NbCr2 on an AlN (000-1) substrate
functional: ML-r²SCAN with HSE06 band edges
remark: this method failed a lab check
electron barrier: 1.94 eV

Co2Si on SiGe(110)
functional: ML-r²SCAN with HSE06 band edges
remark: this method failed a lab check
electron barrier: 0.66 eV

VPd3 on AlGaN2(10-10)
functional: ML-r²SCAN with HSE06 band edges
remark: this method failed a lab check
electron barrier: 1.83 eV

HfPd3 on a BP (001) substrate
functional: ML-r²SCAN with HSE06 band edges
remark: this method failed a lab check
electron barrier: 1.25 eV

GdSi on c-BN(110)
functional: ML-r²SCAN with HSE06 band edges
remark: this method failed a lab check; 4f levels left out
electron barrier: 2.51 eV

HfMo2 on a c-BN (110) substrate
functional: ML-r²SCAN with HSE06 band edges
remark: this method failed a lab check
electron barrier: 3.21 eV

VH2 on α-Ga2O3(0001)
functional: ML-r²SCAN with HSE06 band edges
remark: this method failed a lab check
electron barrier: 0.74 eV

YH2 on a N-terminated diamond (100) substrate
functional: ML-r²SCAN with HSE06 band edges
remark: this method failed a lab check
electron barrier: 3.42 eV

Ta2AlC on a Ga2AsSb (001) substrate
functional: ML-r²SCAN with HSE06 band edges
remark: this method failed a lab check
electron barrier: -0.04 eV

ScNi5 on Si(110)
functional: ML-r²SCAN with HSE06 band edges
remark: this method failed a lab check
electron barrier: 0.48 eV

TaC on a ZnO (0001) substrate
functional: ML-r²SCAN with HSE06 band edges
remark: this method failed a lab check
electron barrier: -0.51 eV

TiAl2 on InAs(110)
functional: ML-r²SCAN with HSE06 band edges
remark: this method failed a lab check
electron barrier: -0.54 eV